Approximate values from a learned model for real and hypothetical materials.

| Formula | Space group | Theory | Zero-point energy [meV atom⁻¹] |
|---|---|---|---|
| LiMg(SeO4)F | C2/c | ML-DFT (r2SCAN) | 74 |
| Zr<sub>5</sub>AlP<sub>3</sub> | P6<sub>3</sub>/mcm, No. 193 | ML-DFT (r2SCAN) | 41 |
| SrCaZn<sub>2</sub>O<sub>4</sub> | P2<sub>1</sub>/m, No. 11 | ML-DFT (r2SCAN) | 53 |
| LiTiO(PO4) | Pnma | ML-DFT (r2SCAN) | 89 |
| HgGa<sub>2</sub>Te<sub>3</sub>S | P1, No. 1 | ML-r²SCAN+rVV10 | 25 |
| SrZnSi<sub>3</sub> | I4mm, No. 107 | ML-DFT (r2SCAN) | 37 |
| Rb<sub>2</sub>Hg<sub>3</sub>Te<sub>4</sub> | P2<sub>1</sub>/m, No. 11 | ML-r²SCAN+rVV10 | 14 |
| AgGaAl<sub>4</sub>Se<sub>8</sub> | P-42m, No. 111 | ML-DFT (r2SCAN) | 35 |
| Zr5GaSb3 | P63/mcm | ML-DFT (r2SCAN) | 29 |
| HfFeAsBr<sub>9</sub> | Pna2<sub>1</sub>, No. 33 | ML-r²SCAN+U+rVV10 | 21 |
| Ta2VFeW2N10 | Imma | ML-DFT (r2SCAN) | 75 |
| Th3ZrO8 | Pm-3m | ML-DFT (r2SCAN) | 58 |